Learned estimates of DFT results for materials that may not exist (not calculations)

## NiP2O6 (space group No. 60), neutral P vacancy (V_P), P-rich
ML-r²SCAN results
formation energy: 11.48 eV

## IrPdIn4 (space group No. 63), neutral In vacancy (V_In), In-rich
ML-r²SCAN results
formation energy: 1.52 eV

## KTaOBr4 (space group No. 5), neutral Ta vacancy (V_Ta), Ta-rich
ML-r²SCAN results
formation energy: 11.16 eV

## Mn3Al2Fe6Ir9W (space group No. 123), neutral Al vacancy (V_Al), Al-rich
ML-r²SCAN results
formation energy: 3.14 eV

## LaGa7Sb8 (space group No. 216), neutral Sb vacancy (V_Sb), Sb-rich
ML-r2SCAN+rVV10 results
formation energy: 2.23 eV

## ZnIn2GeAs4 (space group Pmn21), neutral As vacancy, As-rich
ML-r²SCAN results
formation energy: 2.35 eV

## Ta3AsSe3 (space group No. 176), neutral Se vacancy (V_Se), Se-rich
ML-r²SCAN results
formation energy: 3.68 eV

## Hf2B (space group No. 140), neutral Hf vacancy (V_Hf), Hf-rich
ML-r²SCAN results
formation energy: 3.87 eV